Estimated by a model fitted to DFT

{"compound": "Mg(0001) coating on orthorhombic perovskite-type LaScO3(100)", "method": "ML-predicted r2SCAN+rVV10", "remark": "this method failed a lab check: a work of adhesion's change between two substrates", "work of separation (WoS) [J/m^2]": 1}